# Learned estimates of DFT results (not simulated directly)

BaYCuTe3 in Cmcm, Mg substituting for Cu (Mg_Cu) by ML-HSE06 (remark: further charges may be stable) → (1+/0) CTL above the VBM 1.11 eV
RhSbAs in P21/c, O substituting for As (O_As) by ML-r2SCAN with HSE06 band edges (remark: further charges may be stable) → (1+/0) CTL above the VBM 0.26 eV
fluorite CaF2, Na substituting for Ca (Na_Ca) by ML-HSE06 (remark: further charges may be stable) → (1+/0) CTL above the VBM 0.59 eV
Ga2TiO5 in Cmcm, H interstitial (H_i) by ML-DD-RSH-CAM (remark: further charges may be stable) → (1+/0) CTL above the VBM 4.54 eV
GePtO4 in I41/a, missing Ge atom (v_Ge) by ML-HSE06 (remark: further charges may be stable) → (1+/0) CTL above the VBM 0.75 eV
Y2TeO6 in P212121, O self-interstitial (O_i) by ML-r2SCAN with HSE06 band edges (remark: further charges may be stable) → (1+/0) CTL above the VBM 1.53 eV
C15H11NO3 in P-1, O vacancy by ML-r2SCAN+rVV10 with HSE06 band edges (remark: further charges may be stable) → (1+/0) CTL above the VBM 0.39 eV
Bi2Se3 in Pnma, Zr on Bi's site by ML-r2SCAN+rVV10 with HSE06 band edges (remark: further charges may be stable) → (1+/0) CTL above the VBM 1.51 eV